| crystal | symmetry | theory | bulk modulus of elasticity [GPa] |
|---|---|---|---|
| Ba2Se3TeTi | #71 | ML-r2SCAN+rVV10 | 51 |
| La4MnNiZn17 | #229 | ML-r²SCAN | 74 |
| Co4Sc5 | #166 | ML-r²SCAN | 80 |
| CeGa2 | #227 | ML-r²SCAN | 70 |
| As3Ge2La2 | #12 | ML-r²SCAN | 63 |
| NbW3 | #139 | ML-r²SCAN | 287 |
| CaO6TeTi | #14 | ML-r²SCAN | 99 |
| LaZn2Al6 | P4/mmm | ML-r²SCAN | 77 |
| C5H13ClN2O | #4 | ML-r2SCAN+rVV10 | 14 |
| AsLa6Sn3 | #11 | ML-r2SCAN+rVV10 | 47 |
| Hf4RuSe8 | C2/m | ML-r²SCAN | 64 |
| Co3Ni3Pt8 | #12 | ML-r²SCAN | 233 |
| AsGe2H8NO3 | #4 | ML-r2SCAN+rVV10 | 13 |
| MgMnRh | #74 | ML-r²SCAN | 110 |
| O6Sr4Ti | #167 | ML-r²SCAN | 102 |
| La5Mg4Sn4 | #87 | ML-r²SCAN | 49 |
| AuIn2La3 | #123 | ML-r²SCAN | 56 |
| AgBiLi6O5 | #201 | ML-r²SCAN | 70 |
| InScYZn | #216 | ML-r²SCAN | 70 |
| Ti4GaTe2S | P2/m | ML-r²SCAN | 84 |
| MnNi2O4ReRh4 | #12 | ML-r2SCAN+U | 177 |
| Br6H32Mn14P2S | #2 | ML-r2SCAN+rVV10 | 27 |
| In2Ir2MgNiTi2 | #115 | ML-r²SCAN | 164 |
| CuScV | #18 | ML-r²SCAN | 98 |
| CrMo5V4 | #123 | ML-r²SCAN | 240 |
| Al5Au4Mg | #123 | ML-r²SCAN | 108 |
| ordered V2Ga0.5Al0.5N | #187 | ML-r²SCAN | 172 |
| BaBiCaLaO6 | #1 | ML-r²SCAN | 113 |
| CrSnV3 | #63 | ML-r²SCAN | 104 |
| CaSc2Ge2Ir4Rh | R3 | ML-r²SCAN | 163 |
| Au2Ca2Pt3 | #12 | ML-r²SCAN | 110 |
| As3Ir4La2Sn | #115 | ML-r²SCAN | 158 |